Estimates, from a fitted model

# ML-estimated lattice parameter a [Å]; ML-estimated melting point [K]
P63/mmc Br0.9Fe2Nb0.1 5.102, 1213
I4/mmm Ba₃Y₂O₅I₂ 4.356, 1828
Fm3̄m Ir₀.₉Nb₀.₁ 7.24, 2653
I4/mmm BaRh₂Si₁.₉₂Sn₀.₀₈ 4.232, 1804
I4/mmm SmFe₂SiGe 4.026, 1667
Fm-3m Sc6Ni15.99Pd0.01Si7 9.70, 1664
F-43m In0.59Al0.41P 5.619, 1474
I4/mmm TbGa9.1Cu2.9 7.69, 929
Pm3̄m Gd₀.₉₂Tb₀.₀₈Rh₃B 4.194, 1869
I4₁/amd Cu₂Ag₂Se₃ 6.78, 908
Fm3̄m HoGePd₂ 6.99, 1594
I4₁/acd K₂SiSO₆ 8.45, 1040
R32 EuSc₃Co₄O₁₂ 7.46, 1875
Fm3̄m Na₁₃As₄N₁₀I₃ 8.92, 982
R3m RbGeH₃ 7.93, 500
Im3̄m Nb₀.₉₅Pb₀.₀₅ 4.272, 2359
Pm3̄n HoPt₃S₄ 5.907, 1684
R-3m C12Se 6.49, 1463
I-43d Re12Al3Si4 7.80, 2270
I4/mmm In₀.₇Pb₀.₃ 6.68, 405
Pn3̄m GdAl₃Cd₂O₈ 8.47, 1905
R3̄ CuPbF₆ 5.120, 712
P6₃mc SrYbTi₄N₇ 5.900, 2300
Fm3̄m Hg₀.₇Cd₀.₃S 7.42, 1029